compound & symmetry & functional & remark & estimated volume deformation potential of the band gap a$_{V}$ [eV] \\
\hline
SbCrO$_{4}$F & C2/m & ML-r2SCAN & - & -0.50 \\
NaLiTlF$_{5}$ & C2/c & ML-r2SCAN & - & -1.35 \\
Al$_{2}$Te$_{2}$S & Imm2 & ML-r2SCAN+rVV10 & - & 2.90 \\
Ca$_{14}$Mg$_{4}$Al$_{12}$O$_{35}$ & F23 & ML-r2SCAN & - & -0.09 \\
OsCr$_{6}$N$_{4}$H$_{8}$Cl$_{4}$ & R-3 & ML-r2SCAN+rVV10 & - & 0.13 \\
Rb2SeCl6 & Fm-3m & ML-r2SCAN+rVV10 & - & 1.71 \\
Ba$_{3}$Ti$_{2}$MnO$_{9}$ & R-3 & ML-r2SCAN & - & -5.97 \\
Ca$_{7}$CrN$_{6}$ & Pbcn & ML-r2SCAN & - & -0.08 \\
Cs$_{3}$VSe$_{4}$ & Pnma & ML-r2SCAN+rVV10 & - & 0.14 \\
YScO$_{4}$ & Cmcm & ML-r2SCAN+U & - & -1.67 \\
FrAg$_{2}$SbS$_{4}$ & P3$_{2}$21 & ML-r2SCAN+rVV10 & - & -0.60 \\
Lu$_{3}$SbO$_{6}$ & P1 & ML-r2SCAN+U & - & 2.92 \\
YMgF$_{5}$ & C2/c & ML-r2SCAN+U & - & -5.14 \\
YKSeS & P2$_{1}$ & ML-r2SCAN & - & 1.91 \\
LaBiO$_{2}$S & I4mm & ML-r2SCAN & - & -2.99 \\
LaGaN$_{3}$ & P-1 & ML-r2SCAN & - & 0.09 \\
Ba2La2NiTe2O12 & R-3 & ML-r2SCAN+U & - & -2.66 \\
SrCa$_{2}$PdO$_{5}$ & Immm & ML-r2SCAN & - & -1.88 \\
Li$_{4}$SiO$_{4}$ & P-1 & ML-r2SCAN & - & -5.85 \\
CsRbTm$_{2}$O$_{4}$ & R-3m & ML-r2SCAN+rVV10 & 4f levels left out & -0.18 \\
CaTiO$_{3}$ & R3c & ML-r2SCAN & - & -1.01 \\
AgAlO2 & C2/m & ML-r2SCAN+U & - & -1.70 \\
Sc14TiZn7RuO32 & I41/a & ML-r2SCAN & - & 0.61 \\
Ca$_{2}$ZrTiSi$_{2}$O$_{10}$ & P-1 & ML-r2SCAN & - & -2.52 \\
C$_{14}$H$_{16}$N$_{14}$Ga & C2/m & ML-r2SCAN+rVV10 & - & 0.32 \\
Mo$_{3}$WN$_{8}$O$_{16}$F$_{32}$ & C2/m & ML-r2SCAN+rVV10 & - & 0.08 \\
Fr3CsNb8O22 & Cc & ML-r2SCAN & - & -1.85 \\
Ra$_{15}$Nb$_{6}$Re$_{2}$SnO$_{38}$ & Cmc2$_{1}$ & ML-r2SCAN & - & 2.03 \\
LaInCu$_{2}$O$_{2}$Te$_{2}$ & P4mm & ML-r2SCAN & - & -4.48 \\
Be$_{2}$WO$_{4}$ & C2/m & ML-r2SCAN & - & 0.86 \\
SrAsSe$_{3}$ & Pnna & ML-r2SCAN+rVV10 & - & 1.22 \\
Sr$_{6}$CuS$_{2}$O$_{12}$ & C2/m & ML-r2SCAN & - & -0.67 \\